The ML-estimated polycrystalline Poisson's ratio associated with GaPd3 is 0.35.